Rough figures, taken from calculations and perturbed at random

* alpha-quartz silicon dioxide (#154), H–Sn defect pair (H<sub>i</sub>–Sn<sub>Si</sub>): approximate HSE binding energy (Sn<sub>Si</sub><sup>0</sup> + H<sub>i</sub><sup>0</sup> -> (Sn<sub>Si</sub>–H<sub>i</sub>)<sup>0</sup>, isolated defects minus complex) 1.57 eV
* HfZrO4 (Pc), La on Hf's site next to W on Hf's site, an ordered alloy: approximate HSE (0/−) level relative to the valence band maximum 3.97 eV
* orthorhombic hafnia (#29), migration of the Si interstitial, polar orthorhombic, q=0: approximate r²SCAN migration barrier along [0 0 1] 1.37 eV
* rutile stannic oxide (#136), In–Al defect pair (In<sub>Sn</sub>–Al<sub>Sn</sub>): approximate HSE (0/−) level relative to the valence band maximum 1.3 eV